None of the values below was calculated or measured; each is a machine-learned estimate of what the named method would yield. Some random noise has been added.

Applied to In on the B sublattice and the Ni_i defect side by side in zinc-blende BAs (remark: all defects neutral), surrogate HSE06 gives the defect-defect binding energy as about 0.2 eV.
The table lists the surrogate HSE06 interstitial-to-cluster binding energy for O at an interstitial site held at a monovacancy with three C substituted in its first shell in silicon (remark: all defects neutral) as 1.6 eV.
As for an interface holding 0.81 ML of Cl between NiAl(110) and B-ended YB2(0001) (aluminium diboride structure) (remark: this method has passed no lab check, and failed one on pairs that react), the work of separation with surrogate r2SCAN+rVV10 comes out at 1.5 J/m².
For the nearest-neighbour configuration of the Li_Ge substitutional defect and a single Ba atom replacing Si in SiGe (F-43m), the pair dissociation energy (energy needed to split the neutral pair into isolated neutral defects) at the surrogate HSE06 level of theory is 3.17 eV.
Surrogate r2SCAN+rVV10 | the Pb(111)-on-Ti-ended Ti5Si3(10-11) (Mn5Si3 structure) interface carrying Si impurities at 1.1e15 cm⁻² (remark: this method has passed no lab check, and failed one on pairs that react) | interfacial work of separation (both surfaces relaxed, impurity retained by the one that binds it more strongly) | about 1.1 J/m2
For the Rh(111)/K2NiF4-type Sr2TiO4(001) junction incorporating 10.7 atoms/nm² of H (remark: this method failed a lab check: a work of adhesion's change between two substrates), the interfacial work of separation (both surfaces relaxed, impurity retained by the one that binds it more strongly) expected from surrogate r2SCAN+rVV10 is 1.11 J/m2.
In the surrogate r2SCAN description of interstitial C at the SiGe(001) face beneath a layer of IrSi (remark: an idealized interface), the dopant segregation energy (best interface site relative to the semiconductor interior, negative if the interface is preferred) is -2.6 eV.
The surrogate r2SCAN value of the work of adhesion (energy per area to part the interface into relaxed surfaces, leaving the impurity where the energy is lower) for the Pt(001)/RuO2(110) (rutile structure) interface after the addition of Cl at an areal density of 11.2 nm^-2 (remark: not checked against measurements) is 0.9 J/m2.
The short answer is that the surrogate r2SCAN segregation energy (best interface site versus semiconductor bulk, negative values favour pile-up) for substitutional Sb at the plane of contact between ZrMo2 and SiGe(001) (remark: an idealized interface) is -1.2 eV.
The surrogate HSE06 value of the pairwise binding energy for interstitial Ti and the Ta_i defect side by side in bulk 2H-WSe2 (remark: all defects neutral) is about 3.4 eV.
